Machine-learning estimates (not first-principles results):

Crystal; Symmetry; Functional; Result
Sr2NiAuAs4; Amm2; ML-DFT-r2SCAN; intraband plasma frequency 4.2 eV
orthorhombic Rh₂RuMn; Pmmm; ML-DFT-r2SCAN; intraband plasma frequency 4.6 eV
monoclinic Zn₄Pd₂Y; Cm; ML-DFT-r2SCAN; intraband plasma frequency 4.5 eV
orthorhombic InAg₃Sr₄; Pmm2; ML-DFT-r2SCAN; intraband plasma frequency 3.2 eV
MnFe2Co3; P-3m1; ML-DFT-r2SCAN; intraband plasma frequency 5.2 eV
Pd2Si; P4/mmm; ML-DFT-r2SCAN; intraband plasma frequency 5.2 eV
cubic InRhCoTi; F-43m; ML-DFT-r2SCAN; intraband plasma frequency 3.0 eV
trigonal Ni₆BaB₄; P-3m1; ML-DFT-r2SCAN; intraband plasma frequency 3.3 eV
ZrIrCu4; F-43m; ML-DFT-r2SCAN; intraband plasma frequency 3.7 eV
rhombohedral EuNaS₂; R-3m; ML-DFT-r2SCAN; intraband plasma frequency 1.2 eV
triclinic Ni₄Co₁₂Al₂₀Nb₂Sr; P1; ML-DFT-r2SCAN; intraband plasma frequency 2.1 eV
monoclinic BiZnNi; P2₁/m; ML-DFT-r2SCAN; intraband plasma frequency 4.9 eV
orthorhombic Pd₂Ni; Pnma; ML-DFT-r2SCAN; unscreened plasma frequency ωp from the r²SCAN functional 4.9 eV
tetragonal Ga₄Au₄Cs; I4/m; ML-DFT-r2SCAN; intraband plasma frequency 3.5 eV
orthorhombic Ga₂Zn₉Sc₃; Immm; ML-DFT-r2SCAN; intraband plasma frequency 4.2 eV
tetragonal Mo₃Fe₂Ca₂Sr₄N₄; P4/mmm; ML-DFT-r2SCAN; intraband plasma frequency 2.2 eV
MgAu5As; P4/mmm; ML-DFT-r2SCAN; intraband plasma frequency 6.5 eV
rhombohedral Co₆ZrY; R3m; ML-DFT-r2SCAN; intraband plasma frequency 2.7 eV
Y2Ni2In; P4/mbm; ML-DFT-r2SCAN; intraband plasma frequency 3.8 eV
orthorhombic AlNi₂Sc; Pnma; ML-DFT-r2SCAN; intraband plasma frequency 3.2 eV
HfYbCdSbP; Cmc21; ML-r2SCAN+rVV10; intraband plasma frequency 1.6 eV
Ca2NiZn5; Cmcm; ML-DFT-r2SCAN; intraband plasma frequency 4.0 eV
cubic MoY₃; Pm-3m; ML-r2SCAN, from the Fermi surface; average plasma frequency ωp 3.3 eV
monoclinic La₅SrAs₆; C2/m; ML-r2SCAN+rVV10; intraband plasma frequency 2.3 eV